1. ZnSe2(100) [Pa-3] covered by Ni2B(101) [I4/mcm]: ML-r²SCAN+rVV10 (remark: this method failed a lab check) work of separation per unit area 2.07 J m⁻²
2. La2Si2O7(011) [P21/c] covered by MoN(10-11) [P63mc]: ML-r²SCAN+rVV10 (remark: this method failed a lab check) work of separation per unit area 1.31 J m⁻²
3. SnO(001) [P4/nmm] covered by CoSi(100) [P213]: ML-r²SCAN+rVV10 (remark: this method failed a lab check) work of separation per unit area 1.18 J m⁻²
4. Fd-3m TiW(100) [bcc (100)] on P-31m SrSb2O6(11-20): ML-r²SCAN+rVV10 (remark: this method failed a lab check) work of separation per unit area 4.62 J m⁻²
5. KAuO2(011) [Pmmm] covered by Ba2PCl(10-14) [R-3m]: ML-r²SCAN+rVV10 (remark: this method failed a lab check) work of separation per unit area 0.79 J m⁻²
6. Ba2ZrO4(110) [I4/mmm] covered by Sr3P2O8(01-15) [R-3m]: ML-r²SCAN+rVV10 (remark: this method failed a lab check) work of separation per unit area 1.35 J m⁻²
7. SrBiO3(10-1) [P21/c] covered by CrB4(100) [Pnnm]: ML-r²SCAN+rVV10 (remark: this method failed a lab check) work of separation per unit area 3.97 J m⁻²
8. Bi2Ti4O11(201) [C2/c] covered by LaRu2(110) [Fd-3m]: ML-r²SCAN+rVV10 (remark: this method failed a lab check) work of separation per unit area 2.45 J m⁻²
9. ZrSe3(001) [P21/m] covered by NaI(100) [Fm-3m]: ML-r²SCAN+rVV10 (remark: this method failed a lab check) work of separation per unit area 0.22 J m⁻²
10. LaRu2(111) [Fd-3m] covered by Sn2S3(001) [Pnma]: ML-r²SCAN+rVV10 (remark: this method failed a lab check) work of separation per unit area 2.32 J m⁻²
11. AlAs(110) [F-43m] covered by Bi(01-12) [R-3m]: ML-r²SCAN+rVV10 (remark: this method failed a lab check) work of separation per unit area 0.48 J m⁻²
12. AlGaAs2(001) [P-4m2] [zincblende (100)] covered by CuGaS2(101) [I-42d]: ML-r²SCAN+rVV10 (remark: this method failed a lab check) work of separation per unit area 0.74 J m⁻²
13. Ta3N5(001) [Cmcm] covered by MgCl2(0001) [P-3m1]: ML-r²SCAN+rVV10 (remark: this method failed a lab check) work of separation per unit area 0.30 J m⁻²
14. TlBr(110) [Pm-3m] covered by Rb2SnCl6(111) [Fm-3m]: ML-r²SCAN+rVV10 (remark: this method failed a lab check) work of separation per unit area 0.29 J m⁻²
15. Si(110) [Fd-3m] covered by BiTaO4(010) [Pnna], coincidence cell 2: ML-r²SCAN+rVV10 (remark: this method failed a lab check) work of separation per unit area 1.29 J m⁻²
16. ZrO2(111) [P21/c] covered by TiO(201) [C2/m]: ML-r²SCAN+rVV10 (remark: this method failed a lab check) work of separation per unit area 2.04 J m⁻²
17. InN(11-20) [P63mc] covered by Pd4S(110) [P-421c]: ML-r²SCAN+rVV10 (remark: this method failed a lab check) work of separation per unit area 2.43 J m⁻²
18. CuBSe2(110) [I-42d] covered by LaAsTe(001) [Pnma]: ML-r²SCAN+rVV10 (remark: this method failed a lab check) work of separation per unit area 0.55 J m⁻²
19. P-3m1 Ag2BaS2(0001) on P3221 SiO2(10-10), fit 2: ML-r²SCAN+rVV10 (remark: this method failed a lab check) work of separation per unit area 1.19 J m⁻²
20. As2Se3(010) [P21/c] covered by ScGe(111) [Cmcm]: ML-r²SCAN+rVV10 (remark: this method failed a lab check) work of separation per unit area 0.85 J m⁻²
21. P-4m2 InGaP2(100) [zincblende (110)] on P-3m1 BaMg2Sb2(0001): ML-r²SCAN+rVV10 (remark: this method failed a lab check) work of separation per unit area 0.80 J m⁻²
22. Si(110) [Fd-3m] covered by CdZnTe2(001) [P-4m2] [zincblende (100)]: ML-r²SCAN+rVV10 (remark: this method failed a lab check) work of separation per unit area 1.10 J m⁻²
23. GaP(110) [F-43m] covered by ZrGe(001) [Pnma]: ML-r²SCAN+rVV10 (remark: this method failed a lab check) work of separation per unit area 1.38 J m⁻²
24. Cu3VS4(110) [P-43m] covered by Ti2AlC(0001) [P63/mmc]: ML-r²SCAN+rVV10 (remark: this method failed a lab check) work of separation per unit area 3.14 J m⁻²